Machine-learning estimates (not first-principles results):

Task: estimate the ML-HSE06 hybrid DFT result for the (10-11) surface of GeO2 (space group P6222) (from the bulk band edges).
Answer: ionization energy 9.80 eV

Q: What does ML-r2SCAN+rVV10 give for the (001) face of ZnScInSe4 (space group P2_1/m) (from the bulk band edges)?
A: The ionization energy is 5.94 eV.

Q: What does ML-HSE06 hybrid DFT give for the (10-10) face of Ba3Ir(CN)3 (space group P6_3/m) (from the bulk band edges)?
A: The ionization energy is 2.05 eV.

Task: estimate the ML-r2SCAN meta-GGA result for the (11-20) face of Zr2MgPtSe6 (space group R-3c) (from the bulk band edges).
Answer: ionization energy 5.62 eV

Task: estimate the ML-r2SCAN+rVV10 result for the (100) surface of Ca2Si2AsP3 (space group C2) (from the bulk band edges).
Answer: ionization energy 4.84 eV

Task: estimate the ML-HSE06 hybrid DFT result for the (100) face of ordered Cd0.8Zn0.2Te (space group I-4) (from the bulk band edges).
Answer: ionization energy 5.73 eV

Task: estimate the ML-HSE06 hybrid DFT result for the (001) surface of PaO(BO3) (space group Pmma) (from the bulk band edges).
Answer: ionization energy 8.27 eV

Task: estimate the ML-r2SCAN+U result for the (010) face of AlVCa2O8 (space group P2_1/c) (from the bulk band edges).
Answer: ionization energy 6.60 eV